Estimates for ideal, clean interfaces

Formula	Theory	Remark	Ideal work of separation [J/m²]
cubic YH2(111)/tetragonal CuAlS2(101)	ML-estimated r2SCAN+rVV10	this method failed a lab check: work of separation	1.2
tetragonal Mo5Si3(100)/cubic Ir(110)	ML-estimated r2SCAN+rVV10	-	5.4
Fm-3m Cu(100) on P63mc MgTe(11-20)	ML-estimated r2SCAN+rVV10	this method failed a lab check: work of separation	1.1
cubic FeNi3(110)/cubic BaO(100)	ML-estimated r2SCAN+rVV10	this method failed a lab check: work of separation	1.2
tetragonal Mo3B2(100)/hexagonal NbSe2(0001)	ML-estimated r2SCAN+rVV10	-	2.6
tetragonal CuMnAs(001)/rhombohedral Ba3As2O8(01-12)	ML-estimated r2SCAN+rVV10	this method failed a lab check: work of separation	0.8
P63/mmc Os(10-10) on P6/mmm CoSn(10-10)	ML-estimated r2SCAN+rVV10	-	4.8
fcc Au(100)/tetragonal KGa3(112)	ML-estimated r2SCAN+rVV10	this method failed a lab check: work of separation	2
fcc Ag(111)/cubic YH2(110)	ML-estimated r2SCAN+rVV10	-	1.5
tetragonal TiH2(101)/bcc Ta(111)	ML-estimated r2SCAN+rVV10	-	3
tetragonal Ti5Te4(110)/orthorhombic CaAg(001)	ML-estimated r2SCAN+rVV10	-	1
hexagonal NbSe2(0001)/rock-salt MgO(100)	ML-estimated r2SCAN+rVV10	this method failed a lab check: work of separation	0.6
rutile RuO2(101)/orthorhombic BaI2(001)	ML-estimated r2SCAN+rVV10	this method failed a lab check: work of separation	0.7
tetragonal Zr3Te(100)/CrB-type NiB(110)	ML-estimated r2SCAN+rVV10	-	3.9
hexagonal Sc5Si3(0001)/cubic ZnS(111)A	ML-estimated r2SCAN+rVV10	this method failed a lab check: work of separation	2.3
Ca(111) on ZrN(001) (rock salt structure)	ML-estimated r2SCAN+rVV10	this method has passed no lab check, and failed one on pairs that react	1.4
tetragonal HfO2(001)/rhombohedral NaYS2(10-14)	ML-estimated r2SCAN+rVV10	-	0.8
cubic ScAl3(111)/P-AuBr(001)	ML-estimated r2SCAN+rVV10	this method failed a lab check: work of separation	0.5
P-3m1 Ti2O(0001) on Pm-3m HoTl(111)	ML-estimated r2SCAN+rVV10	-	3.1
cubic HoTl(110)/rhombohedral NaTmS2(10-14)	ML-estimated r2SCAN+rVV10	this method failed a lab check: work of separation	1.3
Pm-3m ScAl3(100) on Fm-3m Co2MnGa(111)	ML-estimated r2SCAN+rVV10	-	4.3
rhombohedral Bi(0001)/cubic AlAs(111)A	ML-estimated r2SCAN+rVV10	this method failed a lab check: work of separation	0.6
Fm-3m Al(111) on Pnma Pd3B(001)	ML-estimated r2SCAN+rVV10	-	3.4
interface between Pt(111) and TiB(210)	ML-estimated r2SCAN+rVV10	this method has passed no lab check, and failed one on pairs that react	5.4